Co$_{2}$FeAl(100) on top of NaHoS$_{2}$(10-14)
functional: ML-r2SCAN+rVV10 with HSE06 band edges
remark: this method failed a lab check; 4f levels left out
electron barrier: 0.63 eV

TaAs(101) on top of BaCu$_{2}$Se$_{2}$(001)
functional: ML-r2SCAN+rVV10 with HSE06 band edges
remark: this method failed a lab check
electron barrier: 0.98 eV

Ru$_{5}$Si$_{3}$(110) on top of PrOCl(001)
functional: ML-r2SCAN+rVV10 with HSE06 band edges
remark: this method failed a lab check; 4f levels left out
electron barrier: 2.11 eV

NbGa$_{3}$(001) on top of orthorhombic BaTiO$_{3}$(100)
functional: ML-r2SCAN+rVV10 with HSE06 band edges
remark: this method failed a lab check
electron barrier: 0.33 eV

TiB(001) on top of Y$_{2}$Si$_{2}$O$_{7}$(110)
functional: ML-r2SCAN+rVV10 with HSE06 band edges
remark: this method failed a lab check
electron barrier: 1.62 eV

hexagonal Co(10-11) on top of Cs$_{2}$GeF$_{6}$(111)
functional: ML-r2SCAN+rVV10 with HSE06 band edges
remark: this method failed a lab check
electron barrier: 2.57 eV

AuZn(110) on top of FeSi(100)
functional: ML-r2SCAN+rVV10 with HSE06 band edges
remark: this method failed a lab check
electron barrier: 0.76 eV

PrMg$_{2}$(100) on top of hexagonal MoTe$_{2}$(0001)
functional: ML-r2SCAN+rVV10 with HSE06 band edges
remark: this method failed a lab check; 4f levels left out
electron barrier: 0.33 eV

MgAu(111) on top of BiScO$_{3}$(010)
functional: ML-r2SCAN+rVV10 with HSE06 band edges
remark: this method failed a lab check
electron barrier: 0.46 eV

Pt$_{2}$Si(112) on top of MnO(100)
functional: ML-r2SCAN+rVV10 with HSE06 band edges
remark: this method failed a lab check
electron barrier: 1.65 eV

TiAl$_{3}$(112) on top of K$_{2}$Te(110), lattice match 2
functional: ML-r2SCAN+rVV10 with HSE06 band edges
remark: this method failed a lab check
electron barrier: 0.56 eV

Au(110) on top of CuInTe$_{2}$(110), lattice match 2
functional: ML-r2SCAN+rVV10 with HSE06 band edges
remark: this method failed a lab check
electron barrier: 0.40 eV

ZrNi$_{3}$(10-11) on top of BaWO$_{4}$(101)
functional: ML-r2SCAN+rVV10 with HSE06 band edges
remark: this method failed a lab check
electron barrier: 1.06 eV

Al(100) on top of Ta$_{3}$N$_{5}$(110)
functional: ML-r2SCAN+rVV10 with HSE06 band edges
remark: this method failed a lab check
electron barrier: 0.14 eV

In(001) on top of ZnSnSb$_{2}$(110)
functional: ML-r2SCAN+rVV10 with HSE06 band edges
remark: this method failed a lab check
electron barrier: 0.29 eV

Fm-3m YSe(100) on P21/c As2S3(010)
functional: ML-r2SCAN+rVV10 with HSE06 band edges
remark: this method failed a lab check
electron barrier: 1.03 eV

Cu$_{3}$Al(100) on top of GaP(110)
functional: ML-r2SCAN+rVV10 with HSE06 band edges
remark: this method failed a lab check
electron barrier: 1.11 eV

Ti$_{5}$Al$_{2}$C$_{3}$(0001) on top of InGaSb$_{2}$(100) [zincblende (110)]
functional: ML-r2SCAN+rVV10 with HSE06 band edges
remark: this method failed a lab check
electron barrier: -0.14 eV

Bi(01-12) on top of GaSe(0001) (P6$_{3}$/mmc), lattice match 2
functional: ML-r2SCAN+rVV10 with HSE06 band edges
remark: this method failed a lab check
electron barrier: 0.40 eV

Al(111) on top of Lu$_{2}$Si$_{2}$O$_{7}$(110)
functional: ML-r2SCAN+rVV10 with HSE06 band edges
remark: this method failed a lab check
electron barrier: 1.57 eV

TiAl$_{3}$(112) on top of LiTa$_{3}$O$_{8}$(110)
functional: ML-r2SCAN+rVV10 with HSE06 band edges
remark: this method failed a lab check
electron barrier: 0.49 eV

Pm(0001) on top of BaAu$_{2}$O$_{4}$(110)
functional: ML-r2SCAN+rVV10 with HSE06 band edges
remark: this method failed a lab check; 4f levels left out
electron barrier: 0.93 eV

Hf$_{5}$Te$_{4}$(100) on top of BaF$_{2}$(111)
functional: ML-r2SCAN+rVV10 with HSE06 band edges
remark: this method failed a lab check
electron barrier: 1.90 eV

NdZn(110) on top of Ba$_{2}$CaWO$_{6}$(101), lattice match 3
functional: ML-r2SCAN+rVV10 with HSE06 band edges
remark: this method failed a lab check; 4f levels left out
electron barrier: 0.24 eV